{"formula": "MgNi₄Ga₆", "sg": "P6̄m2", "xc": "ML-r2SCAN", "450 nm reflectance [%]": 51.6}
{"formula": "Er₂Ga", "sg": "Pnma", "xc": "ML-r2SCAN", "T_lum (film thickness 10 nm) [%]": 26.6}
{"formula": "Sr3Sn2Se5", "sg": "P1", "xc": "ML-r²SCAN+rVV10 shifted to the HSE06 gap", "n∞": 2.92}
{"formula": "Ti₁₄C₁₃Bi", "sg": "R3m", "xc": "ML-r2SCAN", "max. plasma freq. [eV]": 3.34}
{"formula": "Mn₃Fe₄Pd", "sg": "I4/mmm", "xc": "ML-r2SCAN", "CIELAB lightness L*": 81.3}
{"formula": "W₂Fe₃In", "sg": "P6₃/mmc", "xc": "ML-r2SCAN", "logarithmic volume derivative of the magnetic moment": 1.09}
{"formula": "Ba₃Ga₂O₅F₂", "sg": "I4/mmm", "xc": "ML-r2SCAN", "Fröhlich coupling constant α for electrons": 2.13}
{"formula": "Re₄Pd₂Au₃", "sg": "C2/m", "xc": "ML-r2SCAN", "633 nm reflectance [%]": 62.4}
{"formula": "Na(110) on HfC(110) (rock salt structure)", "xc": "ML-r²SCAN+rVV10", "remark": "this method failed a lab check", "work of adhesion Wad (at most 2γ_metal) [J/m^2]": 0.54}
{"formula": "La7Zn28PIr15Ru", "sg": "Cm", "xc": "ML-r2SCAN", "worst-axis resistivity scaling figure of merit ρ0 × λ [×10⁻¹⁶ Ω m²]": 51}
{"formula": "ScNi₂B₂", "sg": "C2/c", "xc": "ML-r2SCAN", "remark": "probably metallic, and in good metals electrons carry most of the heat", "minimum phonon thermal conductivity [W/(m K)]": 1.70}
{"formula": "LiSr₃SbO₆", "sg": "R3̄c", "xc": "ML-r2SCAN", "stiffness coefficient c11 [GPa]": 170}
{"formula": "Sr₃Al₆ZnPtRh₈", "sg": "Immm", "xc": "ML-r2SCAN", "position of the lowest plasmon resonance [eV]": 13.5}
{"formula": "Sn₄Pt₂Zn₃", "sg": "C2/m", "xc": "ML-r2SCAN", "hyperbolic bandwidth [eV]": 0.000}
{"formula": "KTi₈Tc₉Ni₃O₄₀", "sg": "C2/m", "xc": "ML-r2SCAN", "mean-field ordering temperature [K]": 502}
{"formula": "Y2InGa3Ge4", "sg": "P-4m2", "xc": "ML-r2SCAN", "450 nm reflectance [%]": 64.1}
{"formula": "Fr₂Rb₅O₂I₃", "sg": "P2₁/m", "xc": "ML-HSE06", "estimated Eg^dir (with SOC) [eV]": 2.10}
{"formula": "Zr₆GeTe₂", "sg": "P6̄2m", "xc": "ML-r2SCAN", "ε2 at 633 nm": 25.8}
{"formula": "S₁₅H₁₀Cl₂O₂", "sg": "P1̄", "xc": "ML-r²SCAN + spin-orbit coupling", "k-linear conduction-band spin-splitting coefficient [eV Å]": 0.0000}
{"formula": "SrMgSb₂", "sg": "I4/mmm", "xc": "ML-r²SCAN+rVV10", "energy of formation including the spin-orbit interaction [eV/atom]": -0.85}
{"formula": "ZnTc₂Sn₂Cl₂F₁₂", "sg": "P31m", "xc": "ML-r²SCAN+rVV10 shifted to the HSE06 gap", "refractive index along the c axis at 589 nm": 1.80}
{"formula": "Sm₂ErMg₃Cu₄Si₈", "sg": "P1", "xc": "ML-r2SCAN", "universal anisotropy factor AU": 0.239}
{"formula": "CaYSn₂Sb₂", "sg": "Cmcm", "xc": "ML-r²SCAN+rVV10", "position of the lowest plasmon resonance [eV]": 14.1}
{"formula": "YMn₂S₄", "sg": "P1̄", "xc": "ML-GW (G₀W₀@r²SCAN)", "bandgap calculated with spin–orbit coupling (SOC) [eV]": 1.20}